Properties predicted by machine learning for materials that may not exist (not first-principles results)

Calculations on Sn8H10Br2MnN4O2 (C2/c) with ML-r²SCAN+rVV10 yield an effective mass of electrons of 0.7 m0.
Calculations on C22H15Cl2O6P (P1) with ML-r²SCAN+rVV10 yield an effective mass of electrons of 10 m0.
Calculations on KCu3Zr2O6 (P-1) with ML-r2SCAN yield an effective mass of electrons of 1.3 m0.
With ML-r2SCAN, we obtain for Ba6Sr3Pt2W3O22 (P21) an effective mass of electrons of 3 m0.
Calculations on the sodium lithium gallium chloride Na₂Li₃Ga₃Cl₁₂ (#6) with ML-r2SCAN yield an effective mass of electrons of 2.4 m0.
Calculations on the lanthanum zirconium oxide La₂Zr₂O₇ (#12) with ML-r2SCAN yield an effective mass of electrons of 0.6 m0.
With ML-r2SCAN, we obtain for Bi₃Sr₅Sb₂O₈ (#205) an effective mass of electrons of 1.7 m0.
Calculations on Ru₃Sr₄IO₁₂ (#31) with ML-r²SCAN+rVV10 yield an effective mass of electrons of 7 m0.
Calculations on Pb₈HfCa₂Se₇S₅ (#1) with ML-r²SCAN+rVV10 yield an effective mass of electrons of 0.4 m0.
Calculations on the cesium zinc palladium fluoride CsZnPdF₆ (#74) with ML-r2SCAN yield an effective mass of electrons of 2.8 m0.
Calculations on Pd8O4BrCl7 (Pmm2) with ML-r2SCAN yield an effective mass of electrons of 2.2 m0.
Calculations on K₃CoC₆O₁₂ (#5) with ML-r²SCAN+U yield an effective mass of electrons of 17 m0.
With ML-r²SCAN+U+rVV10, we obtain for CoH₂C₈O₈F₁₂ (#15) an effective mass of electrons of 20 m0.
Calculations on Al10Ti2O19 (Cmc21) with ML-r2SCAN yield an effective mass of electrons of 12 m0.
Calculations on CuInHfSeS2 (Cmcm) with ML-r2SCAN yield an effective mass of electrons of 0.6 m0.
Calculations on Cd₈CsBTe₂Se₂S₆ (#146) with ML-r²SCAN+rVV10 yield an effective mass of electrons of 0.21 m0.